Machine-learning estimates, not calculations

When a single N interstitial paired with Zn substituting for C at nearest-neighbour distance in 3C-SiC is calculated with ML-predicted HSE06, the binding energy, neutral complex from neutral partners is 2.05 eV.
We ran ML-estimated HSE06 on aluminum in place of one zirconium atom paired with an oxygen atom at an interstitial site in monoclinic ZrO2 and found that its charge-conserving binding energy for Al_Zr(-1) + O_i(+2) → Al_Zr–O_i(+1) is 1.58 eV.
When a complex of substitutional Si on the As site and the Sr_Ga substitutional defect at nearest-neighbour separation in ZB GaAs is calculated with surrogate HSE06, the neutral complex dissociation energy is 0.67 eV.
We ran estimated HSE06 on Sn on B's site next to interstitial N in c-BN and found that its association energy for Sn_B(+1) + N_i(+1) → Sn_B–N_i(+2) is -0.86 eV.
We ran ML-HSE06 on the Cr_i-F_i complex in α-Al2O3 (R-3c) and found that its complex binding energy for total charge +2 is 1.55 eV.
When Ta on Ga's site next to interstitial K in β-Ga2O3 is calculated with ML-estimated HSE06, the pair binding energy (Ta_Ga(0) + K_i(+1) → Ta_Ga–K_i(+1)) is 0.12 eV.
When the Si_Ga-O_i pair in wurtzite GaN is calculated with surrogate HSE06, the binding energy of the neutral pair is 0.7 eV.
When substitutional Sr on the In site adjacent to Ca on the In sublattice in bixbyite In2O3 is calculated with estimated HSE06, the binding energy with the Fermi level at the host's own trapped hole's level is 0.77 eV.
We ran ML-predicted HSE06 on a complex of La replacing an Al atom and interstitial Fe in wurtzite AlN and found that its association energy for La_Al(0) + Fe_i(0) + e⁻ → La_Al–Fe_i(-1) is 0.34 eV.
We ran surrogate HSE06 on a complex of substitutional F on the O sublattice and In in place of one Be atom in wurtzite BeO and found that its pair binding energy for a Fermi level at the valence band's top is -0.79 eV.
When the In_Si-Te_N pair in β-Si3N4 is calculated with estimated HSE06, the E_B (neutral) is 5.31 eV.
When a N_i interstitial beside Na substituting for Hf in monoclinic HfO2 (P21/c) is calculated with surrogate HSE06, the binding energy of the 0 complex is 3.12 eV.